Machine-learning estimates, not calculations

surrogate DFT-HSE06 run on m-HfO2, C incorporated on the O sublattice paired with an interstitial Be atom finished: binding energy (positive if they attract) (C_O(-2) + Be_i(0) → C_O–Be_i(-2)) = 0.65 eV